compound & symmetry & case & functional & remark & result \\
\hline
Cs2GaAlSe4 & Cm & - & ML-r²SCAN & - & modulus of rigidity (G) 7 GPa \\
non-crystalline (ZrO2)0.705(Bi2O3)0.156(TeO2)0.139 & - & - & ML-r2SCAN+rVV10 & a learned potential made the glass & modulus of elasticity 86 GPa \\
P-3m1 CaMg2Sb2(0001) on P-3m1 SnS2(0001) & - & - & ML-r2SCAN+rVV10 & this method failed a lab check & work per unit area to separate the interface into two free surfaces 0.5 J m-2 \\
Ru with Y in solid solution (450 K) & - & - & ML-r²SCAN & - & Gibbs free energy of grain boundary segregation -1.1 eV \\
Cd3InFeNi3Hg3F23 & P21/c & - & ML-r2SCAN+U & - & effective mass (holes) 22 m_0 \\
Mn2FeIr4Bi & P4/mmm & (001) surface & ML-r²SCAN & - & specific surface energy 1.0 J m-2 \\
non-crystalline Ga10Ge8Si10Se72 (at.%) & - & - & an ML model of a learned potential & - & density ρ 3.9 g/cm3 \\
non-crystalline Ge19As21S60 (at.%) & - & - & ML-r2SCAN+D3 & a learned potential made the glass & predicted bandgap without tail states 2.3 eV \\
barium indium aluminum selenide Ba2InAlSe5 & Cmc21 & - & ML-r2SCAN+rVV10 & without LO-TO splitting & highest optical phonon frequency at Γ 413 1/cm \\
Hf-Re-Ag compound Hf2ReAg & Fm-3m & (331)-oriented surface & ML-r²SCAN & - & work function Φ 4.1 eV \\
Mo-Zn compound MoZn & P-31m & - & ML-r2SCAN, from the Fermi surface & - & average unscreened plasma frequency 4.4 eV \\
Ba-Cu-Ga compound BaCu2Ga & P63/mmc & - & ML-r²SCAN & - & K0 55 GPa \\
SrHf(PO4)2 & P-1 & (010)-oriented surface, from the bulk band edges & ML-r²SCAN & - & VBM depth below vacuum 6.4 eV \\
interface of La0.5Bi0.5ScO3 with PbTiO3, coherently strained to (001)-oriented K0.5Ag0.5TaO3 & - & - & an ML model of a dielectric-dependent hybrid + SOC & this method failed a lab check & valence band offset ΔEv (positive if lower in PbTiO3) -0.2 eV \\
LaCuO3(01-12) [R-3c]/MgO(100) [Fm-3m] stack & - & - & ML-r2SCAN+rVV10 with HSE06 band edges & this method failed a lab check & Ec − EF at the interface 4.7 eV \\
interface of In0.8125Ga0.1875As with GaAs0.3125Sb0.6875, coherently strained to (001)-oriented InAs & - & - & ML-HSE06 + SOC & this method failed a lab check & valence band offset ΔEv (positive if lower in GaAs0.3125Sb0.6875) -0.5 eV \\
NiGeS3 & C2/m & Ge on S's site & ML-HSE & further charges may be stable & ε(0/-) − Ev 1.6 eV \\
NbRh on Ge(001) & - & - & ML-r²SCAN & - & interface energy E_int 0.4 J m-2 \\
Be2Sn2As3P & I4/mmm & (100)-oriented surface, from the bulk band edges & ML-r2SCAN+rVV10 & - & VBM depth below vacuum 5.1 eV \\
calcium gallium telluride CaGa2Te4 & I422 & - & ML-r²SCAN & - & modulus of rigidity (G) 16 GPa \\
film of Nb(110) on ThH2-structured Pt2Si(100) & - & - & ML-r2SCAN+rVV10 & this method failed a lab check & reversible work per unit area to separate the interface into two free surfaces 4.2 J m-2 \\
potassium terbium palladium oxide KTbPdO3 & C2/m & - & ML-r²SCAN & - & average linear thermal expansion coefficient at 300 K 12 ppm/K \\
RhSi3P2 & P1 & - & ML-r²SCAN & - & high-frequency dielectric constant 17 \\
interface of GaAs0.9375P0.0625 with AlP, coherently strained to (001)-oriented GaP & - & - & ML-HSE06 + SOC & this method failed a lab check & conduction band offset ΔEc (positive if lower in GaAs0.9375P0.0625) -0.6 eV \\